Surrogate-model predictions

## Ta(111) on Nd2O2S(0001)
ML-predicted r2SCAN+rVV10 results
remark: this method failed a lab check: work of separation
ideal work of separation: 2.2 J/m²

## SrMg(110) on TmAu(100)
ML-predicted r2SCAN+rVV10 results
ideal work of separation: 2.1 J/m²

## Im-3m Nb(110) on Pnnm CaCl2(110)
ML-predicted r2SCAN+rVV10 results
remark: this method failed a lab check: work of separation
ideal work of separation: 0.7 J/m²

## ScAl3(111) on Ta2O5(100)
ML-predicted r2SCAN+rVV10 results
remark: this method failed a lab check: work of separation
ideal work of separation: 1.4 J/m²

## Ni(001) on Ni2Si(101) (Co2Si structure)
ML-predicted r2SCAN+rVV10 results
remark: this method has passed no lab check, and failed one on pairs that react
ideal work of separation: 4.4 J/m²

## Pd2Ge(10-10) on SrMg2Bi2(10-11)
ML-predicted r2SCAN+rVV10 results
remark: this method failed a lab check: work of separation
ideal work of separation: 1.4 J/m²

## P63/mmc Mo2GaC(0001) on P63/mmc V2AlC(0001)
ML-predicted r2SCAN+rVV10 results
ideal work of separation: 6 J/m²

## Cu(001) on YF3(111) (β-YF3 structure)
ML-predicted r2SCAN+rVV10 results
remark: this method failed a lab check: a work of adhesion's change between two substrates
ideal work of separation: 0.6 J/m²

## fcc Co(111) on YCo5(10-10)
ML-predicted r2SCAN+rVV10 results
ideal work of separation: 3.9 J/m²

## Be(0001) on YTaO4(−111) (M′-fergusonite structure)
ML-predicted r2SCAN+rVV10 results
remark: this method failed a lab check: a work of adhesion's change between two substrates
ideal work of separation: 0.9 J/m²

## Au(001) on Y2Si2O7(110) (thortveitite structure)
ML-predicted r2SCAN+rVV10 results
remark: this method failed a lab check: a work of adhesion's change between two substrates
ideal work of separation: 0.7 J/m²

## BaSnO3(100) on Ag3PO4(100)
ML-predicted r2SCAN+rVV10 results
ideal work of separation: 1.7 J/m²

## P4/mmm FePt(001) on P63/mmc Hf2S(0001)
ML-predicted r2SCAN+rVV10 results
ideal work of separation: 4.8 J/m²

## Pnnm PtO2(010) on Fm-3m PbTe(110)
ML-predicted r2SCAN+rVV10 results
ideal work of separation: 1.8 J/m²

## Ca2Si(001) on La2O2Te(101)
ML-predicted r2SCAN+rVV10 results
ideal work of separation: 0.8 J/m²

## Cmcm NbB(001) on Im-3m Na(100)
ML-predicted r2SCAN+rVV10 results
ideal work of separation: 1.2 J/m²

## TiB(101) on HfGe2(001)
ML-predicted r2SCAN+rVV10 results
ideal work of separation: 3.3 J/m²

## ScAl3(110) on CuInSe2(110)
ML-predicted r2SCAN+rVV10 results
remark: this method failed a lab check: work of separation
ideal work of separation: 1.6 J/m²

## ThRh3(111) on YPd3(110)
ML-predicted r2SCAN+rVV10 results
ideal work of separation: 3.2 J/m²

## Hf2Te(100) on SrO(100)
ML-predicted r2SCAN+rVV10 results
remark: this method failed a lab check: work of separation
ideal work of separation: 1 J/m²

## Hf5Ge3(10-10) on Ni3S2(01-12)
ML-predicted r2SCAN+rVV10 results
ideal work of separation: 3.9 J/m²

## MoB2(10-14) on tetragonal YSi2(101)
ML-predicted r2SCAN+rVV10 results
ideal work of separation: 2.7 J/m²

## VRh3(100) on CaWO4(001)
ML-predicted r2SCAN+rVV10 results
remark: this method failed a lab check: work of separation
ideal work of separation: 2 J/m²

## SrP(10-10) on BiOBr(001)
ML-predicted r2SCAN+rVV10 results
ideal work of separation: 0.6 J/m²